Estimates for ideal, clean interfaces

Within ML-estimated r²SCAN+rVV10, Ti2GaC (0001) grown on BaPd (010) is found to have a work of interfacial separation of 2.1 J/m2.
P63/mmc Cr2AlC(0001) on I4/mmm In(001) was studied in ML-estimated r²SCAN+rVV10, where its work of interfacial separation equals 3 J/m2.
Within ML-estimated r²SCAN+rVV10, Pm-3m TiRe(100) on Pnma NdBO3(101) (remark: this method failed a lab check: work of separation) is found to have a work of interfacial separation of 1.5 J/m2.
PrH2 (110) grown on AgI (110) was studied in ML-estimated r²SCAN+rVV10 (remark: this method failed a lab check: work of separation), where its work of interfacial separation equals 1 J/m2.
Within ML-estimated r²SCAN+rVV10, TiN (100) grown on BiOCl (001) (remark: this method failed a lab check: work of separation) is found to have a work of interfacial separation of 0.6 J/m2.
Within ML-estimated r²SCAN+rVV10, Immm LiC(112) on Fm-3m MgS(100) is found to have a work of interfacial separation of 0.5 J/m2.
a Ta (110) coating on Ta3N5 (110) was studied in ML-estimated r²SCAN+rVV10 (remark: this method failed its lab check), where its work of separation (WoS) equals 3.1 J/m2.
Within ML-estimated r²SCAN+rVV10, YbHg (100) grown on YGe3 (021) is found to have a work of interfacial separation of 2.3 J/m2.
Rh (100) grown on PdSe2 (001) was studied in ML-estimated r²SCAN+rVV10 (remark: this method failed a lab check: work of separation), where its work of interfacial separation equals 2.2 J/m2.
NdZn (110) grown on LuRh2 (110) was studied in ML-estimated r²SCAN+rVV10, where its work of interfacial separation equals 3.4 J/m2.
Within ML-estimated r²SCAN+rVV10, Sr3SiO (010) grown on KI (100) is found to have a work of interfacial separation of 0.5 J/m2.
Within ML-estimated r²SCAN+rVV10, Mo3Si (100) grown on YB2 (10-11) is found to have a work of interfacial separation of 4.2 J/m2.
R-3m NaInSe2(10-14) on Fm-3m Na2S(111) was studied in ML-estimated r²SCAN+rVV10, where its work of interfacial separation equals 0.4 J/m2.
Within ML-estimated r²SCAN+rVV10, P63/mmc Ti(0001) on Fd-3m MgSc2S4(110) (remark: this method failed a lab check: work of separation) is found to have a work of interfacial separation of 2.2 J/m2.
Within ML-estimated r²SCAN+rVV10, P-62m Pd2Si(11-21) on Pm-3m ZrIr3(111) is found to have a work of interfacial separation of 4.1 J/m2.
Within ML-estimated r²SCAN+rVV10, Pd (100) grown on Cu2CdSnTe4 (103) (remark: this method failed a lab check: work of separation) is found to have a work of interfacial separation of 2.5 J/m2.
Within ML-estimated r²SCAN+rVV10, ZrH2 (112) grown on AuZn (100) is found to have a work of interfacial separation of 2.2 J/m2.
Within ML-estimated r²SCAN+rVV10, CuInSe2 (101) grown on LiAlSi (110) is found to have a work of interfacial separation of 1.1 J/m2.
Within ML-estimated r²SCAN+rVV10, K2SiF6 (110) grown on rhombohedral MoS2 (0001) is found to have a work of interfacial separation of 0.2 J/m2.
Within ML-estimated r²SCAN+rVV10, R-3c AlF3(01-12) on P2/c MgWO4(010) is found to have a work of interfacial separation of 0.8 J/m2.
Within ML-estimated r²SCAN+rVV10, Co2FeAl (100) grown on CaO2 (001) (remark: this method failed a lab check: work of separation) is found to have a work of interfacial separation of 5.3 J/m2.
YB2 (10-11) grown on W2C (111) was studied in ML-estimated r²SCAN+rVV10, where its work of interfacial separation equals 3.7 J/m2.
Within ML-estimated r²SCAN+rVV10, K2PtCl6 (110) grown on NaHoS2 (0001) is found to have a work of interfacial separation of 0.3 J/m2.
W5Si3 (100) grown on LuVO4 (110) was studied in ML-estimated r²SCAN+rVV10 (remark: this method failed a lab check: work of separation), where its work of interfacial separation equals 1.3 J/m2.
Within ML-estimated r²SCAN+rVV10, NdZn (110) grown on SiTe2 (0001) is found to have a work of interfacial separation of 2 J/m2.
Within ML-estimated r²SCAN+rVV10, LuMg (100) grown on YNi2 (100) is found to have a work of interfacial separation of 3.3 J/m2.
YSe (100) grown on CuAu (101) was studied in ML-estimated r²SCAN+rVV10, where its work of interfacial separation equals 1.8 J/m2.
ZrRh3 (110) grown on Zr (10-11) was studied in ML-estimated r²SCAN+rVV10, where its work of interfacial separation equals 5.3 J/m2.
P21/m HfTe3(001) on P-6m2 WC(11-20) was studied in ML-estimated r²SCAN+rVV10, where its work of interfacial separation equals 1.3 J/m2.
Within ML-estimated r²SCAN+rVV10, a NiAl (110) coating on corundum-structured In2O3 (0001) (remark: this method failed a lab check: a work of adhesion's change between two substrates) is found to have a work of separation (WoS) of 2.1 J/m2.
Within ML-estimated r²SCAN+rVV10, SrNb4O6 (001) grown on Pt3Si (11-1) is found to have a work of interfacial separation of 2 J/m2.
Within ML-estimated r²SCAN+rVV10, Be (10-11) grown on MgSiAs2 (001) (remark: this method failed a lab check: work of separation) is found to have a work of interfacial separation of 1.7 J/m2.